Surrogate-model predictions for materials that may not exist:

ML-DFT (r2SCAN) run on Fe₅AlS₈ (space group P3m1, No. 156) finished: states at Fermi level = 0.30 per eV per atom
ML-DFT (r2SCAN) run on Ni₃Ga₂Ge₂ (space group P2₁/m, No. 11) finished: states at Fermi level = 0.33 per eV per atom